# Machine-learning estimates for known or invented materials (not simulated directly)

Calculations on PtScF6 in P-1 with ML-r2SCAN yield a mean lattice thermal conductivity with one isotope of each element at 300 K by the Boltzmann equation in r2SCAN of 4 W/(m K).

Calculations on U9I6O25 in Cmc21, orthorhombic with ML-r2SCAN yield a plasma frequency of 0.4 eV.

With an ML model of a learned potential, we obtain for Si0.76La0.24O1.081N0.533 glass a density of 3.7 g/cm³.

With ML-r2SCAN+rVV10 with HSE06 band edges, we obtain for F on S's site in Rb2Ni2PdS4 in Fmmm (remark: further charges may be stable) a transition level above valence band (0/-1) of 1.7 eV.

Calculations on CaScTlIn7Br15 in P21/c with ML-r2SCAN+rVV10 yield a shear modulus of 7 GPa.

With ML-r2SCAN+rVV10, we obtain for 34.8Al2O3-51.9SiO2-13.3P2O5 glass (mol%) (remark: a learned potential made the glass) a Young's modulus of 80 GPa.

Calculations on NbTa2B3O12 in I41/amd, tetragonal with ML-r2SCAN yield a shear modulus of 164 GPa.

Calculations on filled skutterudite BaRu4P12 with ML-r2SCAN, quasi-harmonic to first order yield a mean linear thermal expansion at 300 K by r2SCAN of 7 10⁻⁶/K.

Calculations on CaGa4O3 in I4/mcm, tetragonal with ML-HSE06 yield a formation energy of -1.4 eV per atom.

Calculations on La4Y8Mo7N26 in Pna21 with ML-r2SCANh yield a static dielectric constant of 24.

With ML-r2SCAN, we obtain for Si0.66Sr0.29B0.05O0.723N0.641 glass (remark: a learned potential made the glass) a static dielectric constant of 9.

With ML-HSE06, we obtain for AlTaO4 in P2/c an electronic permittivity of 4.1.

Calculations on CuBe2O3 in Cmc21 with ML-r2SCAN, averaged at 300 K, over all directions yield a mean hole mass of 5 mₑ.

Calculations on Ti3C4 in Immm, orthorhombic with ML-r2SCAN yield a bulk modulus of 245 GPa.

With ML-r2SCAN+rVV10, we obtain for the PdBi2/1L PdSe2 junction a unrelaxed work of separation of 0.4 J/m².

Calculations on C4H8Cl2MoO2 in C2/c with ML-r2SCAN+rVV10 yield a hole mass of 12 m_e.

With an ML model of a dielectric-dependent hybrid + spin-orbit coupling, we obtain for the β-Al1.25In0.25Ga0.5O3/β-Al0.75Ga1.25O3 interface grown on β-Y0.25Ga1.75O3(010) (remark: this method failed a lab check) a hole barrier from the first layer into the second of -0.2 eV.

Calculations on the Bi(0001)/NaCl(001) interface with ML-r2SCAN+rVV10 with HSE06 band edges yield an electron barrier of 3.2 eV.

With ML-r2SCAN, we obtain for a neutral Sc vacancy in Sc4LaZn3 in R-3m, rhombohedral (Sc-rich chemical potentials) a formation energy of 1.6 eV.

With ML-r2SCAN, we obtain for SiO2/HfO2 (amorphous, oxide dipole layer with Pa/Ga = 75/25) (remark: a learned potential made the glass; this method failed a lab check; the HfO2 is largely crystalline) a threshold shift of -0.13 V.

Calculations on O in Rh at 550 K with ML-r2SCAN yield a free energy of segregation to grain boundaries of -1.2 eV.

With ML-r2SCAN+U, we obtain for Mn3(VO4)2 in P21/c, monoclinic (for T = 300 K) an isotopically pure lattice thermal conductivity of 2.7 W/(m K).

With ML-r2SCAN+rVV10, we obtain for a Ti(10-10)/Y2Te2Se(0001) (R-3m) junction (remark: this method failed a lab check) a work of separation of 1.5 J/m².

Calculations on the Sr0.5Pb0.5TiO3/KNbO3 interface grown on CaTiO3(001) with an ML model of a dielectric-dependent hybrid + spin-orbit coupling (remark: this method failed a lab check) yield an electron barrier from the first layer into the second of -0.7 eV.

Calculations on H in an interstitial position in AgBiSCl2 in Cmcm, orthorhombic (at the chemical potential limit most favorable to the defect) with ML-r2SCAN with HSE06 band edges (remark: further charges may be stable) yield a formation energy with Fermi level in mid gap of 1.1 eV.

With ML-HSE06 + spin-orbit coupling, we obtain for In0.9375Ga0.0625As/CdTe0.375Se0.625 on GaAs0.125Sb0.875(001) (remark: this method failed a lab check) an electron barrier from the first layer into the second of 0.5 eV.

With ML-r2SCAN+rVV10, we obtain for CsRbTl2Te2 in Amm2, orthorhombic an estimated band gap of 1.2 eV.

Calculations on the Si0.46875Ge0.53125/Si0.78125Ge0.21875 interface grown on Si(001) with ML-HSE06 + spin-orbit coupling (remark: this method failed a lab check) yield a hole barrier from the first layer into the second of 0.3 eV.

With ML-r2SCAN+U, we obtain for a neutral O vacancy in Lu2WO6 in P321, trigonal (O-rich chemical potentials) a formation energy of 5.9 eV.

Calculations on the (001) surface of Sn in Cmce with ML-r2SCAN+rVV10 yield a surface energy of 0.6 J/m².

Calculations on the GaSb/In0.125Ga0.875As0.1875Sb0.8125 interface grown on GaAs(001) with ML-HSE06 + spin-orbit coupling (remark: this method failed a lab check) yield an electron barrier from the first layer into the second of -0.1 eV.

With ML-r2SCAN+rVV10, we obtain for Ba3Hf2Se7 in P-1 a mean electron effective mass of 0.4 electron masses.